These notes report only estimates from a machine-learned model of what the named methods would give, not calculations or measurements. Some random noise has been added.

System: a defect pair of a zinc interstitial defect and gold substituting for silicon (Zn(i)–Au(Si)) in zinc-blende Si0.5Ge0.5 (ordered mixed crystal); functional: estimated HSE06; binding energy of the complex (neutral pair from neutral constituents, > 0 is attractive): about 2.1 eV.
For a system consisting of Bi substituting for Si at the interface of Mo on Si (001) (remark: an idealized interface), the estimated r²SCAN energy of segregation (dopant at the optimal interface site minus dopant in the semiconductor) is -0.3 eV.
In the case of a Fe_{Si}-Mn_{i} pair in zincblende Si0.5Ge0.5 (ordered mixed crystal), the complex binding energy (neutral defects, positive = bound) from estimated HSE06 is about 1.67 eV.
System: a Ba-on-La substitution paired with an interstitial vanadium atom in hexagonal lanthana; functional: estimated HSE06; E_bind (neutral defects, energy cost of separating the pair): 4.31 eV.
For reference, the estimated HSE06 binding energy Eb for neutral pair from neutral constituents (energy released on pairing) for Mo at a substitutional site next to S at a substitutional site (Mo_Si–S_Si) in diamond cubic Si is 2.1 eV.
Estimated r²SCAN predicts the segregation energy (best interface site versus semiconductor bulk, negative values favour pile-up) for the V (bcc)/Ge (001) interface with Bi on the Ge sublattice (remark: an idealized interface) to be -1.6 eV.
System: Re on Ge's site next to interstitial Al in zinc-blende SiGe (F-43m, an ordered alloy); functional: estimated HSE06; complex binding energy (> 0 is attractive) for neutral defects: 2.5 eV.
Based on estimated HSE06, the binding energy (positive if they attract) (between neutral defects) for Cd on B's site next to F on As's site in cubic BAs (F-43m) is estimated at 3.0 eV.
For a complex of a Li interstitial defect and Ga-site Na in wurtzite GaN, the estimated HSE06 binding energy of the complex for neutral defects (isolated defects minus complex) is 3.3 eV.
The estimated HSE06 functional places the binding energy (positive if they attract) (between neutral defects) for a pair made of substitutional Li and substitutional S (Li_Si–S_Si) in silicon-I at about 3.0 eV.
Note that the estimated r²SCAN bulk-to-interface transfer energy (dopant energy at the best interface site minus that in the semiconductor) for Ru at an interstitial site sitting between the amorphous Ga₀.₇La₀.₃O₁.₅ film and the Si (001) surface (remark: an idealized interface; a learned potential made the glass) is -0.2 eV.
For reference, the estimated r²SCAN segregation energy (negative when the best interface site is more stable than a site inside the semiconductor) for the As_Si substitutional defect at the interface of Si (110) with an overlayer of Pt (remark: an idealized interface) is -1.3 eV.
Entry for a layer of Y (0001) on a substrate of Ta₂C (01-11) with 10.0 atoms of O per square nanometre sandwiched between them (remark: this method has passed no lab check, and failed one on pairs that react): estimated r²SCAN+rVV10 film-substrate work of separation (including relaxation, with the impurity remaining on the surface where it is more stable) = 1.6 J m⁻².
Property: dopant segregation energy; system: Al at a site normally held by Si placed at the EuSi₂ (ThSi2 type)-on-Si (110) interface (remark: an idealized interface); estimated r²SCAN value: -1.6 eV.
For Na on Si's site next to interstitial Ag in diamond cubic Si (Fd-3m), the estimated HSE06 binding energy (positive if they attract) (between neutral defects) is 2.8 eV.
Method: estimated HSE06; property: binding energy of the complex for neutral pair from neutral constituents (energy cost of separating the pair); structure: Ag replacing W neighboring Cl replacing S in 2H-WS₂ (P6₃/mmc); value: 2.07 eV.
Q: What is the estimated HSE06 incremental interstitial binding energy for the dopant-decorated vacancy AlV in Si (silicon) after capturing a single Pt interstitial (remark: all defects neutral)? A: about 4.38 eV.
The short answer is that the estimated HSE06 complex binding energy (neutral defects, energy cost of separating the pair) for an As$_\text{Ge}$-Co$_\text{Si}$ pair in zinc-blende SiGe (#216, ordered alloy) is 1.5 eV.
